Estimates, from a fitted model

# ML-estimated index n; ML-estimated bandgap [eV]
Li3Yb3ZrW6O26 is 2.02 4.0
MnPdPt2O6 is 3.03 1.2
Ca5Ge3B8O23 is 1.72 6.0
NdAl3(GaO3)4 is 1.90 5.4
CaZr(SiO3)3 is 1.69 6.7
Rb2HfI6 is 2.05 2.6
SrH2O2 is 1.58 6.2
CaGe2(BO4)2 is 1.70 5.6